Estimated by a model fitted to DFT

Crystal	Space group	System	Theory	Result
HfO2	Pca21	F on O's site next to interstitial vanadium (V, which isn't a vacancy)	ML-predicted HSE06 hybrid DFT	binding energy (positive if they attract) (F_O(-1) + vanadium_i(-3) → F_O–vanadium_i(-4)) 0.76 eV
4H-SiC	-	nearest-neighbor pair of an extra, interstitial Ni atom and an extra, interstitial H atom	surrogate HSE06	E_B (neutral) 1.13 eV
sapphire (Al2O3)	-	nearest-neighbour configuration of one Be atom in place of a host Al atom and Li at a site normally held by Al	estimated HSE06	binding energy associated with Be_Al(+1) + Li_Al(0) → Be_Al–Li_Al(+1) 0.98 eV